Machine-learning estimates, not calculations

## Ti₂GaN (0001)/VN (100)
estimated r2SCAN+rVV10 results
ideal work of separation: 4.4 J/m^2

## Ce (111) deposited on NbB (010) (CrB structure)
estimated r2SCAN+rVV10 results
remark: this method has passed no lab check, and failed one on pairs that react
ideal work of separation: 3.4 J/m^2

## Ni₂Ge (001)/NdCd (100)
estimated r2SCAN+rVV10 results
ideal work of separation: 3.8 J/m^2

## Al₃Sc (111) deposited on Li₃PO₄ (110) (lithiophosphate structure)
estimated r2SCAN+rVV10 results
remark: this method failed a lab check: a work of adhesion's change between two substrates
ideal work of separation: 0.6 J/m^2